Surrogate-model predictions

{"formula": "R-3m Y2C(10-14) on Cmcm Pd3S(001)", "xc": "ML-estimated r2SCAN+rVV10", "work of separation [J/m²]": 3.4}
{"formula": "film of LaScO3(100) [Pnma] on CaHBr(001) [P4/nmm]", "xc": "ML-estimated r2SCAN+rVV10", "work of separation [J/m²]": 0.3}
{"formula": "C2/m Pt3Si(11-1) on I41/amd Sn(110)", "xc": "ML-estimated r2SCAN+rVV10", "work of separation [J/m²]": 2.45}
{"formula": "film of BaPd(010) [Cmcm] on Ti9Se2(100) [Pbam]", "xc": "ML-estimated r2SCAN+rVV10", "work of separation [J/m²]": 1.8}
{"formula": "Fd-3m LiGa(100) on Fm-3m MgO(100)", "xc": "ML-estimated r2SCAN+rVV10", "remark": "this method failed a lab check: work of separation", "work of separation [J/m²]": 0.7}
{"formula": "film of BaNbO3(100) [Pm-3m] on LiCl(100) [Fm-3m]", "xc": "ML-estimated r2SCAN+rVV10", "remark": "this method failed a lab check: work of separation", "work of separation [J/m²]": 0.83}
{"formula": "P63/mmc Ti2AlN(0001) on Pm-3m AuZn(100)", "xc": "ML-estimated r2SCAN+rVV10", "work of separation [J/m²]": 3.79}
{"formula": "film of TiC(100) [Fm-3m] on HfO2(001) [P42/nmc]", "xc": "ML-estimated r2SCAN+rVV10", "remark": "this method failed a lab check: work of separation", "work of separation [J/m²]": 1.89}
{"formula": "film of NdTe(100) [Fm-3m] on CoSn(0001) [P6/mmm]", "xc": "ML-estimated r2SCAN+rVV10", "work of separation [J/m²]": 2.06}
{"formula": "Fm-3m Pd(111) on P63/mmc Tc(10-11)", "xc": "ML-estimated r2SCAN+rVV10", "work of separation [J/m²]": 5.32}
{"formula": "film of CoGe2(110) [Cmce] on RhTe(10-10) [P63/mmc]", "xc": "ML-estimated r2SCAN+rVV10", "work of separation [J/m²]": 1.64}
{"formula": "film of LaVO4(011) [P21/c] on Cu2ZnGeSe4(101) [I-42m]", "xc": "ML-estimated r2SCAN+rVV10", "work of separation [J/m²]": 0.6}
{"formula": "P6/mmm SrPd5(10-10) on Fm-3m LaTe(100)", "xc": "ML-estimated r2SCAN+rVV10", "work of separation [J/m²]": 2.73}
{"formula": "Ccce AuSn4(010) on Cmcm Nb2B3(010)", "xc": "ML-estimated r2SCAN+rVV10", "work of separation [J/m²]": 2.56}
{"formula": "film of Ti2C(110) [Fd-3m] on Cu2ZnSiTe4(110) [I-42m]", "xc": "ML-estimated r2SCAN+rVV10", "remark": "this method failed a lab check: work of separation", "work of separation [J/m²]": 3.4}
{"formula": "P6/mmm NbAu2(10-10) on Fm-3m Ir(111)", "xc": "ML-estimated r2SCAN+rVV10", "work of separation [J/m²]": 5.66}